Machine-learning estimates, not calculations

crystal & theory & remark & result \\
\hline
Os(0001)/PdSi(011) (MnP type) & ML-predicted r2SCAN+rVV10 & this method has passed no lab check, and failed one on pairs that react & separation work 3.7 J/m² \\
cubic ZrN(100) on a cubic LaPb$_3$(100) substrate & ML-predicted r2SCAN+rVV10 & - & ideal work of separation (W$_{sep}$) 1.3 J/m² \\